Output of a DFT surrogate for known or invented materials (not simulated directly)

| Crystal | Space group | System | Theory | Remark | Result |
|---|---|---|---|---|---|
| LiCl(100)/ferroelectric orthorhombic HfO2(110) stack, fit 3 | - | - | ML-r²SCAN+rVV10 with HSE06 band edges | - | valence band discontinuity ΔEv (positive if higher in LiCl) -0.28 eV |
| boron germanium silicon phosphorus oxide glass (Ge/(B+Ge+Si+P) = 0.32, Si/(B+Ge+Si+P) = 0.17, P/(B+Ge+Si+P) = 0.15) | - | - | ML-r²SCAN+rVV10 | a learned potential made the glass | mass density 2.72 g/cc |
| (11-20) FePb3AlO5 surface | #156 | - | ML-r2SCAN | - | valence band maximum below the vacuum level 4.14 eV |
| δ-NbN(100)/Ca4As2O(001) interface | - | - | ML-r²SCAN+rVV10 with HSE06 band edges | this method failed a lab check | electron barrier height 0.44 eV |
| Sr3Sn2O7 | #139 | - | ML-PBE0 | - | static k value 24.8 |
| β-Al0.75Ga1.25O3/β-Al1.5Ga0.5O3 on β-Al0.5Ga1.5O3(001) | - | - | an ML model of a dielectric-dependent hybrid with spin–orbit coupling | this method failed a lab check | valence band discontinuity ΔEv (positive if higher in β-Al0.75Ga1.25O3) 0.23 eV |
| Ti2NbAl | Fm-3m | (211) surface | ML-RPBE | - | RPBE adsorption energy of OOH 1.74 eV |
| YMgCo3Si10Rh2 | #194 | - | ML-r2SCAN | - | Drude plasma energy ħΩ_p 3.49 eV |
| Bi3Mo3Pb9SO12 | #143 | - | ML-r²SCAN+rVV10 | - | average linear thermal expansivity at T = 300 K 9.5 ppm/°C |
| LaGaMo3O12 | #161 | temperature: 300 | ML-r2SCAN | - | Tr(κL)/3 of the isotopically pure material at 300 K (BTE, r2SCAN functional) 0.82 W m-1 K-1 |
| junction between Cd0.9375Hg0.0625Se and Zn0.5Mg0.5Se0.6875Te0.3125, coherently strained to (001)-oriented GaSb | - | - | ML-HSE06 with spin–orbit coupling | this method failed a lab check | conduction band discontinuity ΔEc (positive if higher in Zn0.5Mg0.5Se0.6875Te0.3125) 1.08 eV |
| ScCoZn | Cmcm | (010) surface | ML-r2SCAN | - | work function 3.88 eV |
| K2In7CuPN7 | #216 | indium interstitial migration, ion charge: 3, path: the easiest | ML-r²SCAN+rVV10 on a learned potential's paths | - | migration barrier Em 0.87 eV |
| La2ScAlO6 | #148 | oxygen monovacancy | ML-r²SCAN with HSE06 band edges | further charges may be stable | (0/1-) defect level above the top of the valence band 5.42 eV |
| PbTi3O7 | #15 | neutral titanium monovacancy, μ_Ti at the Ti-rich limit | ML-r2SCAN | - | defect formation enthalpy ΔHf 12.12 eV |
| (001) KCo4Se3 surface | #123 | - | ML-r2SCAN | - | surface energy per unit area 0.34 J/m² |
| aluminum silicon magnesium oxide glass (Si/(Al+Si+Mg) = 0.43, Mg/(Al+Si+Mg) = 0.04) | - | - | ML-r²SCAN+rVV10 | a learned potential made the glass | mass density 2.70 g/cc |
| CuAlTeSe | #9 | - | ML-HSE06 with spin-orbit coupling | - | estimated bandgap energy 2.05 eV |
| Ca2Ta2O7 | #12 | - | ML-r2SCAN | - | electronic contribution to the dielectric constant from r2SCAN 3.24 |
| HfZr27In12N19 | #187 | - | ML-r2SCAN | - | enthalpy of formation -1.39 eV/atom |
| BaAs3 | #12 | - | ML-r²SCAN+rVV10 | - | shear modulus G 24.8 GPa |
| Ir(001)/LaGaO3(120) stack | - | - | ML-r²SCAN+rVV10 | this method failed a lab check | ideal work of separation (W_sep) 1.84 J/m² |
| MgIO3F | #2 | oxygen-on-fluorine antisite defect | ML-r²SCAN with HSE06 band edges | further charges may be stable | (0/1-) defect level above the top of the valence band 2.09 eV |
| Pb(001)/Ta-ended Ta2N(0001) stack | - | - | ML-r²SCAN+rVV10 | this method failed a lab check | ideal work of separation (W_sep) 2.61 J/m² |